These calculated values have been blurred a little, so none is exact.

The binding energy (positive if they attract) (between neutral defects) for a sulfur–scandium defect pair (S_N–Sc_Ga) in wurtzite gallium mononitride (P6_3mc), according to approximate DFT-HSE06, is about 0.22 eV.
When a fluorine–magnesium defect pair (F_C–Mg_Si) in 4H-carborundum is treated with approximate DFT-HSE06, the binding energy (positive if they attract) (between neutral defects) is 6.1 eV.
We report the approximate DFT-HSE06 binding energy (positive if they attract) (between neutral defects) for an aluminum–fluorine defect pair (Al_Ga–F_O) in beta-gallium sesquioxide as about 0.28 eV.
Approximate DFT-HSE06 puts the binding energy (positive if they attract) (between neutral defects) for a silicon–silicon defect pair (Si_Ga–Si_Ga) in hexagonal gallium mononitride at -0.65 eV.
For Mg on Al's site next to a vacancy of O in θ-Al2O3 (C2/m), the approximate DFT-HSE06 binding energy (positive if they attract) (between neutral defects) is 3.05 eV.
The approximate DFT-HSE06 number for the binding energy (positive if they attract) (between neutral defects) of a carbon–zirconium defect pair (C_O–Zr_Ga) in β-gallium sesquioxide is about -0.01 eV.
The approximate DFT-HSE06 result for the binding energy (positive if they attract) (between neutral defects) of Ba on Hf's site next to Lu on Hf's site in monoclinic HfO2 (P21/c) (remark: the host may rearrange around Ba_Hf–Lu_Hf(0); the host may rearrange around Ba_Hf(0)) is 0.55 eV.
The approximate DFT-HSE06 prediction for the binding energy (positive if they attract) (between neutral defects) of a scandium–hydrogen defect pair (Sc_Al–H_i) in 2H-aluminium nitride is about -0.02 eV.
The approximate DFT-HSE06 number for the binding energy (positive if they attract) (between neutral defects) of an aluminum–germanium defect pair (Al_Si–Ge_Si) in c-elemental silicon is about -0.57 eV.
With exchange and correlation described by approximate DFT-HSE06, the binding energy (positive if they attract) (between neutral defects) for an aluminum–strontium defect pair (Al_Zr–Sr_Hf) in hafnium zirconate (HfZrO4) (Pc, modeled as an ordered alloy) (remark: the host may rearrange around Al_Zr–Sr_Hf(0)) is about 1.5 eV.
Approximate DFT-HSE06 puts the binding energy (positive if they attract) (between neutral defects) for a phosphorus–oxygen defect pair (P_Ge–O_i) in germanium-I at 0.62 eV.
What does approximate DFT-HSE06 give for the binding energy (positive if they attract) (between neutral defects) of N on Si's site next to Se on Si's site in diamond cubic Si (Fd-3m)? about 2.1 eV.
The approximate DFT-HSE06 data give the binding energy (positive if they attract) (between neutral defects) for an arsenic–tellurium defect pair (As_Ga–Te_As) in zinc-blende gallium monoarsenide as about 0.73 eV.
With exchange and correlation described by approximate DFT-HSE06, the binding energy (positive if they attract) (between neutral defects) for an aluminum–vacancy defect pair (Al_La–Va_La) in hexagonal lanthanum sesquioxide (remark: the host may rearrange around Al_La–v_La(0); Al_La–v_La can rearrange into a lower defect; the host may rearrange around v_La(0)) is about 0.34 eV.
Evaluating the binding energy (positive if they attract) (between neutral defects) for an arsenic–indium defect pair (As_Te–In_Cd) in zinc-blende cadmium(II) telluride with approximate DFT-HSE06 gives about 2.58 eV.
In the approximate DFT-HSE06 description of F on S's site next to W on Mo's site in 2H-MoS2 (P63/mmc), the binding energy (positive if they attract) (between neutral defects) is about -0.24 eV.
The binding energy (positive if they attract) (between neutral defects) obtained with approximate DFT-HSE06 for a cadmium–indium defect pair (Cd_Ga–In_Ga) in wurtzite gallium mononitride is -0.2 eV.
